WZnSrBaO6 (space group F-43m, no. 216), zinc–barium anti-site defect pair, charge: 0 / ML-DFT-r2SCAN / swap energy ΔE_swap for two nearby atoms: 4.6 eV
Ru2Li2O7 (space group Fd-3m, no. 227), lithium–ruthenium anti-site defect pair, charge: 0 / ML-DFT-r2SCAN / swap energy ΔE_swap for two nearby atoms: 1.4 eV
In2Zn2Ba3 (space group Immm, no. 71), zinc–indium anti-site defect pair, charge: 0 / ML-DFT-r2SCAN / swap energy ΔE_swap for two nearby atoms: 0.1 eV
AlZnGeN3 (space group Pna2_1, no. 33), germanium–nitrogen anti-site defect pair, charge: 0 / ML-DFT-r2SCAN / swap energy ΔE_swap for two nearby atoms: 8.2 eV
Sr2SnWSi6 (space group P21/c), Sn and Sr on each other's sites, charge: 0 / ML-DFT-r2SCAN / swap energy ΔE_swap for two nearby atoms: 1.7 eV
Bi2TeO6 (space group Pca2_1, no. 29), bismuth–tellurium anti-site defect pair, charge: 0 / ML-DFT-r2SCAN / swap energy ΔE_swap for two nearby atoms: 2.2 eV
ZnZr2S (space group P6_3/mmc, no. 194), zinc–sulfur anti-site defect pair, charge: 0 / ML-DFT-r2SCAN / swap energy ΔE_swap for two nearby atoms: 2.0 eV
Nb2ZnSr3O9 (space group P-3m1, no. 164), niobium–zinc anti-site defect pair, charge: 0 / ML-DFT-r2SCAN / swap energy ΔE_swap for two nearby atoms: 1.1 eV
NiBa2Si3 (space group P-62m, no. 189), silicon–barium anti-site defect pair, charge: 0 / ML-DFT-r2SCAN / swap energy ΔE_swap for two nearby atoms: 4.1 eV
BaAuSn (space group P63mc), Au and Sn on each other's sites, charge: 0 / ML-DFT-r2SCAN / swap energy ΔE_swap for two nearby atoms: 0.5 eV
Pt2Sr3Ge2 (space group Pbcm, no. 57), germanium–platinum anti-site defect pair, charge: 0 / ML-DFT-r2SCAN / swap energy ΔE_swap for two nearby atoms: 1.1 eV
IrFe2MnO6 (space group R-3, no. 148), manganese–iridium anti-site defect pair, charge: 0 / ML-r2SCAN+U / swap energy ΔE_swap for two nearby atoms: 0.5 eV
HfSe2 (space group P-3m1), Hf and Se on each other's sites, charge: 0 / ML-r2SCAN+rVV10 / swap energy ΔE_swap for two nearby atoms: 9.3 eV
InCa3P3 (space group Pnma, no. 62), calcium–indium anti-site defect pair, charge: 0 / ML-DFT-r2SCAN / swap energy ΔE_swap for two nearby atoms: 1.4 eV
ScCo3C2Te2 (space group Pmm2), Co and Sc on each other's sites, charge: 0 / ML-DFT-r2SCAN / swap energy ΔE_swap for two nearby atoms: 2.6 eV
MoVKF6 (space group P2/m, no. 10), potassium–vanadium anti-site defect pair, charge: 0 / ML-r2SCAN+U / swap energy ΔE_swap for two nearby atoms: 2.2 eV